Predictions of a model fitted to DFT for materials that may not exist:

Compound	Space group	Theory	Result
orthorhombic Au1 N1 Sc2 Zr1	P222, no. 16	ML-r²SCAN	absorptive part of the interband relative permittivity at 1.5 eV 17.0
tetragonal Co2 Nb1 Ni9	P4/mmm, no. 123	ML-r²SCAN	minimum unscreened plasma frequency 2.15 eV